Properties predicted by machine learning

## monolayer WSe2 on Cu(100)
ML-r²SCAN+rVV10 results
rigid work of separation: 0.86 J/m²

## Ru(0001)/X1 oxyorthosilicate-type La$_{2}$SiO$_{5}$($\bar{1}$01) stack
ML-r²SCAN+rVV10 results
remark: this method failed a lab check
work of interfacial separation per unit area: 1.25 J/m²

## lutetium hafnium oxide (Lu$_{2}$Hf$_{2}$O$_{7}$) (Fd$\bar{3}$m), Hf/Lu site exchange, charge: 0
ML-r²SCAN results
antisite pair formation energy (nearby sites): 1.20 eV

## CdGa$_{4}$As$_{4}$Se (R3m), In substitutional on Cd (In$_\text{Cd}$)
ML-r²SCAN with HSE06 band edges results
remark: further charges may be stable
ε(+/0) − E$_{v}$: 1.12 eV